Machine-learning estimates for materials that may not exist (not calculations)

We ran an ML model of a learned potential on Si-Al-Y-Ta-O glass (cation ratio Si:Al:Y:Ta = 61:27:8:4) and found that its mass density ρm is 2.76 g/cm³.
We ran an ML model of a learned potential on Si-La-Y-O glass (cation ratio Si:La:Y = 56:22:22) and found that its mass density ρm is 3.94 g/cm³.
When amorphous Sb85Mg15 oxide is calculated with an ML model of a learned potential, the mass density ρm is 4.30 g/cm³.
When amorphous Ge34Si12Se36S18 is calculated with an ML model of a learned potential, the mass density ρm is 3.76 g/cm³.
When gallium-arsenic-sulfur glass (25 at.% Ga, 20 at.% As and 55 at.% S) is calculated with an ML model of a learned potential, the mass density ρm is 3.31 g/cm³.
We ran an ML model of a learned potential on Si20Al17.7O53.5N8.7 glass and found that its mass density ρm is 2.62 g/cm³.
We ran an ML model of a learned potential on amorphous As21Te79 and found that its mass density ρm is 5.67 g/cm³.
When amorphous Si28Sb44Se28 is calculated with an ML model of a learned potential, the mass density ρm is 4.61 g/cm³.
When Si-Al-Ta-O glass (cation ratio Si:Al:Ta = 39:31:30) is calculated with an ML model of a learned potential, the mass density ρm is 3.90 g/cm³.
When amorphous Al34Y33As33 oxide is calculated with an ML model of a learned potential, the mass density ρm is 4.08 g/cm³.
We ran an ML model of a learned potential on germanium-silicon glass (19 at.% Ge and 81 at.% Si) and found that its mass density ρm is 4.02 g/cm³.
We ran an ML model of a learned potential on amorphous Ge80Al20 oxynitride with 18% N and found that its mass density ρm is 3.53 g/cm³.
We ran an ML model of a learned potential on Al21Si15.2Sr2.7O53.7N7.3 glass and found that its mass density ρm is 2.84 g/cm³.
We ran an ML model of a learned potential on gallium-germanium-sulfur glass (6 at.% Ga, 23 at.% Ge and 71 at.% S) and found that its mass density ρm is 2.44 g/cm³.
When amorphous Se30As7S63 is calculated with an ML model of a learned potential, the mass density ρm is 2.78 g/cm³.
When aluminum-germanium-tellurium-sulfur glass (7 at.% Al, 7 at.% Ge, 64 at.% Te and 22 at.% S) is calculated with an ML model of a learned potential, the mass density ρm is 4.90 g/cm³.
When amorphous As45Sc29Ta15Al11 oxide is calculated with an ML model of a learned potential, the mass density ρm is 4.33 g/cm³.
When germanium-antimony-selenium glass (25 at.% Ge, 7 at.% Sb and 68 at.% Se) is calculated with an ML model of a learned potential, the mass density ρm is 4.14 g/cm³.
We ran an ML model of a learned potential on amorphous Ge15Te17Ga4Se39S25 and found that its mass density ρm is 3.99 g/cm³.
When amorphous Mn82Al18 oxide is calculated with an ML model of a learned potential, the mass density ρm is 3.61 g/cm³.
When germanium-selenium-sulfur glass (19 at.% Ge, 20 at.% Se and 61 at.% S) is calculated with an ML model of a learned potential, the mass density ρm is 2.68 g/cm³.
We ran an ML model of a learned potential on Si17.1Ta10.5Y4.7Ti4O40.1N23.6 glass and found that its mass density ρm is 4.90 g/cm³.
When Mg/Y-doped Al2O3 glass (21 cation % Mg and 2 cation % Y) is calculated with an ML model of a learned potential, the mass density ρm is 2.95 g/cm³.
When germanium-antimony-tellurium glass (26 at.% Ge, 8 at.% Sb and 66 at.% Te) is calculated with an ML model of a learned potential, the mass density ρm is 5.52 g/cm³.
When amorphous La56Al44 oxynitride with 40% N is calculated with an ML model of a learned potential, the mass density ρm is 5.09 g/cm³.
We ran an ML model of a learned potential on germanium-silicon-tellurium glass (9 at.% Ge, 17 at.% Si and 74 at.% Te) and found that its mass density ρm is 4.82 g/cm³.
When amorphous Al67Si33 oxynitride with 34% N is calculated with an ML model of a learned potential, the mass density ρm is 2.88 g/cm³.
We ran an ML model of a learned potential on Si24.3Ta9.3Y2.1O42.4N21.8 glass and found that its mass density ρm is 4.27 g/cm³.
When germanium-silicon-selenium-sulfur glass (8 at.% Ge, 29 at.% Si, 57 at.% Se and 6 at.% S) is calculated with an ML model of a learned potential, the mass density ρm is 3.12 g/cm³.
When silicon-antimony-tellurium-sulfur glass (6 at.% Si, 10 at.% Sb, 61 at.% Te and 23 at.% S) is calculated with an ML model of a learned potential, the mass density ρm is 4.96 g/cm³.
When gallium-silicon-selenium glass (31 at.% Ga, 13 at.% Si and 56 at.% Se) is calculated with an ML model of a learned potential, the mass density ρm is 4.15 g/cm³.
We ran an ML model of a learned potential on amorphous Sb29Si6Te50S15 and found that its mass density ρm is 5.24 g/cm³.